Estimates, from a fitted model

# ML-estimated band gap [electronvolts]
ZnCu2GeO4 = 1.8
RbAlSi2O6 = 7.4
Cu3NbS2.7Se1.3 = 2.3
Ca2MnGe2S6O = 3.1
Ba2ScAlTe5 = 1.3
Zn2TeMoSe7 = 1.5
Zr3Pd3Sb4 = 0.31
NdB(SbO4)2 = 3.5